| compound | theory | remark | per-atom formation energy [eV per atom] |
|---|---|---|---|
| Si$_{0.236}$B$_{0.719}$N$_{0.045}$:H glass (11 at.% H, mass density 2.358 g cm⁻³) | ML-r²SCAN+rVV10 | a learned potential made the glass | 0.16 |